Rough figures, taken from calculations and perturbed at random

The Ge-on-Si substitution directly beside the F-on-O substitution in α-quartz SiO2 was studied in approximate HSE06, where its ε(0/-1) − E_V equals 5.1 eV.
Within approximate HSE06, the nearest-neighbour pair of the Li_i defect and the Mg_Hf substitutional defect in monoclinic HfO2 (P21/c) (remark: at or just beyond a band edge in HSE06) is found to have a -1/-2 level, VBM-referenced of 6.05 eV.
Mg on Al's site next to a vacancy of Al in wurtzite AlN was studied in approximate HSE06 (remark: Mg_Al–v_Al can rearrange into a lower defect), where its transition level above valence band (0/-1) equals 1.66 eV.
N on O's site next to Y on Zr's site in monoclinic ZrO2 was studied in approximate HSE06, where its +1/-2 level, VBM-referenced equals 1.98 eV.
One C atom in place of a host Al atom and Zn on the Al sublattice side by side in α-Al2O3 was studied in approximate HSE06, where its ε(+2/+1) above the valence band maximum equals 0.83 eV.